{"compound": "Ba3H9La", "space_group": "P3m1, no. 156", "system": "barium interstitial", "method": "ML-HSE06 hybrid DFT", "remark": "further charges may be stable", "(−1/0) level relative to the valence band maximum [eV]": 2.9}
{"compound": "Cd3Cl3P", "space_group": "Pnma, no. 62", "system": "titanium at the cadmium position", "method": "ML-r²SCAN+rVV10 with HSE06 band edges", "remark": "further charges may be stable", "(−1/0) level relative to the valence band maximum [eV]": 3.0}
{"compound": "MgPd2Se4Sn", "space_group": "P2_1, no. 4", "system": "vacant palladium site", "method": "ML-HSE06 hybrid DFT", "remark": "further charges may be stable", "(−1/0) level relative to the valence band maximum [eV]": 0.3}
{"compound": "iridium trifluoride (IrF3)", "space_group": "R-3c, no. 167", "system": "iridium interstitial", "method": "ML-HSE06 hybrid DFT", "remark": "further charges may be stable", "(−1/0) level relative to the valence band maximum [eV]": 2.3}